Values estimated by a neural network (not simulated directly)

Compound  Theory  Remark  Electron barrier from the first layer into the second [eV]
HgₓCd₁₋ₓTe (x = 0.5)/HgₓCd₁₋ₓTe (x = 0.0625) heterojunction on a (001) Cd₀.₃₇₅Mg₀.₆₂₅Te substrate  ML-HSE06 with spin–orbit coupling  this method failed a lab check  0.5
Ge/ZnS₀.₂₅Se₀.₆₂₅Te₀.₁₂₅ heterojunction on a (001) GaAs substrate  ML-HSE06 with spin–orbit coupling  this method failed a lab check  0.1
AlₓGa₁₋ₓSb (x = 0.5)/HgₓMg₁₋ₓS (x = 0.0625) heterojunction on a (001) InAs₀.₉₃₇₅Sb₀.₀₆₂₅ substrate  ML-HSE06 with spin–orbit coupling  this method failed a lab check  -0.4
AlSb/CdSe heterojunction on a (001) InAs₀.₆₂₅P₀.₃₇₅ substrate  ML-HSE06 with spin–orbit coupling  this method failed a lab check  -1.2